Estimates, from a fitted model

# ML-estimated dielectric constant; ML-estimated Debye temperature [K]; ML-estimated formation enthalpy [eV/at.]; ML-estimated bulk modulus [GPa]
K₂LiAsO₄: 7.3 330 -2.07 39
SrZr(GeO₃)₃: 9.9 430 -2.59 100
gallium orthovanadate: 10.5 514 -2.29 110
SrAg₂C₂O₅: 9.2 275 -1.51 55
La₂SrCu₁.₇Zn₀.₃O₆.₀₃: 26.5 402 -2.66 120
Ni₀.₁₁Mg₀.₈₉O: 9.3 888 -2.86 160
Na₂P₂Br₂O₉: 6.4 323 -1.52 32
Sr₄Ta₂O₉ [P-3c1, trigonal]: 14.1 368 -3.29 100
Sm₂AlCrO₆: 17.4 546 -3.42 190
Ca₃MgSe₄: 11.2 318 -2.08 52
SmLuO₃: 23.1 396 -3.85 160
NiGe₂O₅: 9.4 560 -1.80 170
Ca₄Pr₃AlGa₆O₁₉: 17.2 466 -3.00 130
Ag₉SbW₃S₁₆: 9.4 152 -0.33 26
Al0.49Sc0.51N: 20.2 778 -1.84 180
Ca₂ZnTeO₆: 14.8 475 -2.37 150
Mg(BeSb)₂: 21.8 318 -0.17 56
MgFeO(AsO₄): 10.3 525 -2.01 110
Cr₀.₆Sc₁.₄O₃: 13.4 673 -3.46 200
RbTaSe3: 24.3 148 -1.10 25
Ag₃Br₇Cs₃Li: 8.2 122 -1.39 17
LiCSN: 5.2 246 -0.39 15
trisodium vanadate [Pmn2₁, orthorhombic]: 6.6 416 -2.32 47
Na2H4Nd4SO4: 15.4 360 -2.22 74